Surrogate-model predictions

Fm-3m Ir2P(111) on P2/c YTaO4(010) by estimated r2SCAN+rVV10 (remark: this method failed a lab check: work of separation) -> work of separation 0.9 J/m^2
interface between Be(0001) and orthorhombic perovskite-structured NaTaO3(010) by estimated r2SCAN+rVV10 (remark: this method failed a lab check: a work of adhesion's change between two substrates) -> work of separation 0.4 J/m^2
film of monoclinic Ir4Si5(001) on cubic Co2MnSi(110) by estimated r2SCAN+rVV10 -> work of separation 3.2 J/m^2
film of TaN(11-20) [P-62m] on hexagonal InN(11-20) by estimated r2SCAN+rVV10 (remark: this method failed a lab check: work of separation) -> work of separation 1 J/m^2